# Values estimated by a neural network for possibly hypothetical materials (not calculations)

Calculations on KLiU<sub>2</sub>S<sub>5</sub> (space group No. 140) with ML-r²SCAN+rVV10 yield an electron effective mass of 9 mₑ. With ML-r2SCAN, we obtain for the (201) face of ThRu<sub>3</sub>Al<sub>2</sub> (space group No. 65) a vacuum work function of 4.0 eV.